Estimates only: a machine-learned model predicted what each named method would give, and no value below is a calculation or measurement. Some random noise has been added.

In the case of one Sb atom in place of a host Si atom at the interface between Sr5Si3 and SiGe(001) (remark: an idealized interface), the bulk-to-interface transfer energy (dopant energy at the best interface site minus that in the semiconductor) from surrogate r2SCAN is about -2.03 eV.
What does surrogate r2SCAN give for the segregation energy (dopant energy at the best interface site minus that inside the semiconductor) of N on a host lattice site placed at the VN (rock salt)-on-Si(110) interface (remark: an idealized interface)? -1.9 eV.
This section concerns an interstitial Cl atom at the interface that Ge(110) forms with NiSi (MnP type) (remark: an idealized interface), whose segregation energy (minimum dopant energy over interface sites minus its energy within the semiconductor) in surrogate r2SCAN is about -2.50 eV.
Surrogate r2SCAN puts the bulk-to-interface segregation energy for a single Li interstitial at the interface of Si(001) with an overlayer of Au (remark: an idealized interface) at -1.1 eV.
We consider substitutional Se on the Si site at an interface site in the IrSi/SiGe(001) stack (remark: an idealized interface), for which the surrogate r2SCAN best-site segregation energy is about -2.10 eV.
Evaluating the segregation energy per dopant atom for P substituting for Si at the interface of Si(001) with an overlayer of Y2In (remark: an idealized interface) with surrogate r2SCAN gives -1.9 eV.
For Al on a host lattice site at the Si(001) face beneath a layer of YZn (remark: an idealized interface), the best-site segregation energy at the surrogate r2SCAN level of theory is -1.3 eV.
Surrogate r2SCAN | Li at an interstitial site at the plane of contact between amorphous La2O3 and Si(001) (remark: an idealized interface; a learned potential made the glass) | segregation energy (energy change on moving the dopant from inside the semiconductor to its most stable interface site) | -1.6 eV
Going by surrogate r2SCAN, the interfacial segregation energy for Bi occupying one Si site at the interface that Si(111) forms with CuZn (remark: an idealized interface) should be -1.4 eV.
At the surrogate r2SCAN level, the interface segregation energy (lowest-energy interface site minus semiconductor bulk site) for an interstitial vanadium atom at the buried interface of W (bcc)-covered SiGe(110) (remark: an idealized interface) is -2.6 eV.
The surrogate r2SCAN number for the interface segregation energy (referenced to the dopant inside the semiconductor, negative if the best interface site attracts it) of the TiSi2/SiGe(110) interface with an interstitial N atom (remark: an idealized interface) is -2.3 eV.
Next is an extra Zn atom between lattice sites at the boundary between Si(110) and a film of IrSi (MnP type) (remark: an idealized interface), where surrogate r2SCAN puts the segregation energy per atom (most stable interface position minus a position inside the semiconductor) at about -1.64 eV.
When Zr2Cu on Si(111) with Te occupying one Si site at the interface (remark: an idealized interface) is treated with surrogate r2SCAN, the interfacial segregation energy is -2.0 eV.
Q: What is the surrogate r2SCAN segregation energy (minimum dopant energy over interface sites minus its energy within the semiconductor) for the ScCo/SiGe(001) interface with Te on the Si sublattice (remark: an idealized interface)? A: -3.21 eV.
In this work, the dopant segregation energy (positive if the dopant prefers the semiconductor interior to every interface site) for interstitial Mo at the boundary between Si(110) and a film of Lu (hcp) (remark: an idealized interface) at the surrogate r2SCAN level is about -2.0 eV.
